{"formula": "non-crystalline gallium silicon oxide (Ga0.9Si0.1O1.55)", "xc": "ML-r2SCAN+rVV10", "remark": "a learned potential made the glass", "formation energy [eV/atom]": -2.11}
{"formula": "triclinic K2BaCaTlAgCl8", "sg": "P-1, no. 2", "xc": "ML-r2SCAN+rVV10", "formation energy [eV/atom]": -2.14}
{"formula": "cubic FeCo(110) grown on GaSe(0001) [P-6m2]", "xc": "ML-r2SCAN+rVV10", "remark": "this method failed a lab check", "work of separation [J/m²]": 0.78}
{"formula": "1L-α-In2Se3 (octahedral In down) in contact with Cu(110)", "xc": "ML-r2SCAN+rVV10 with HSE06 band edges", "remark": "this method failed a lab check", "electron barrier [eV]": -0.49}
{"formula": "triclinic Ag8Hg3Si4WS16(010) slab", "sg": "P1, no. 1", "xc": "ML-r2SCAN+rVV10", "surface energy [J/m2]": 0.37}
{"formula": "orthorhombic Ti6VO12 (titanium vanadium oxide)", "sg": "Pnna, no. 52", "xc": "ML-HSE", "estimated band gap [eV]": 0.96}
{"formula": "Bi(0001) on MoN(10−11) (δ-MoN structure)", "xc": "ML-r2SCAN+rVV10", "remark": "this method failed a lab check", "work of separation [J/m²]": 1.29}
{"formula": "Hg3Te2I2", "sg": "Cmm2", "case": "(100) surface", "xc": "ML-r2SCAN+rVV10", "ionization potential [eV]": 5.83}
{"formula": "triclinic Ca2(Se2O5)(SeO3)", "sg": "P-1, no. 2", "case": "fluorine replacing oxygen (F_O), optimal growth conditions for forming the defect", "xc": "ML-r2SCAN with HSE06 band edges", "remark": "further charges may be stable", "formation energy with Fermi level in mid gap [eV]": 1.35}
{"formula": "Ba5Sr5Zr4N12", "sg": "I41/acd", "xc": "ML-r²SCAN", "electronic permittivity by r2SCAN": 6.21}
{"formula": "monolayer GeSe on Pd(100)", "xc": "ML-r2SCAN+rVV10", "unrelaxed work of separation [J/m²]": 2.93}
{"formula": "monoclinic CaSc3Te24Rh12(10-1) slab", "sg": "Pm, no. 6", "xc": "ML-r²SCAN", "work function [eV]": 4.82}
{"formula": "C14H13NOS", "sg": "C2/m", "xc": "ML-r2SCAN+rVV10", "estimated band gap [eV]": 2.85}
{"formula": "monoclinic Ba5Ge2N6", "sg": "C2/c, no. 15", "case": "phosphorus replacing germanium (P_Ge)", "xc": "an ML model of the study of a defect (r2SCAN, against HSE06's band edges)", "remark": "further charges may be stable", "defect's formation energy in mid-gap, under the growth that favours it [eV]": -0.32}
{"formula": "non-crystalline niobium strontium lanthanum oxide (Nb0.56Sr0.33La0.11O1.895)", "xc": "ML-r2SCAN+rVV10", "remark": "a learned potential made the glass", "formation energy [eV/atom]": -3.16}
{"formula": "Ba3Mo on amorphous Al2O3", "xc": "ML-r²SCAN", "remark": "a learned potential made the glass", "unrelaxed work of separation [J/m²]": 2.42}
{"formula": "LaCaBi3O7", "sg": "Pc", "xc": "ML-r2SCAN+rVV10", "formation energy [eV/atom]": -2.17}
{"formula": "Au2CCl2", "sg": "P-3m1", "case": "(0001) surface", "xc": "ML-r²SCAN", "work function [eV]": 6.15}
{"formula": "non-crystalline magnesium lanthanum hafnium oxide (Mg0.45La0.33Hf0.22O1.385)", "xc": "ML-r2SCAN+rVV10", "remark": "a learned potential made the glass", "density [g/cm³]": 6.01}
{"formula": "SiGe (Ge fraction 0.5625)/SiGe (Ge fraction 0.0625) heterojunction, coherently strained to (001)-oriented Si0.5Ge0.5", "xc": "ML-HSE06 + SOC", "remark": "this method failed a lab check", "electron barrier from the first layer into the second [eV]": -0.44}
{"formula": "cubic (NH4)2IrCl6", "sg": "Fm-3m, no. 225", "xc": "ML-r2SCAN+rVV10", "estimated band gap [eV]": 0.00}
{"formula": "film of Ta5B6 on 3C-SiC(001)", "xc": "ML-r²SCAN", "interface energy [J/m²]": 2.11}
{"formula": "monoclinic Ag2HgSnTeS3", "sg": "Cm, no. 8", "xc": "ML-r2SCAN+rVV10", "remark": "without LO-TO splitting", "highest zone-center phonon [cm-1]": 335}
{"formula": "amorphous Mg81Al19 oxynitride with 40% N", "xc": "ML-r2SCAN+rVV10", "remark": "a learned potential made the glass", "density [g/cm³]": 2.85}